| Formula | Space group | Method | Effective mass of holes [mₑ] |
|---|---|---|---|
| BaLaAgSe3 | No. 63 | ML-r2SCAN+rVV10 | 0.98 |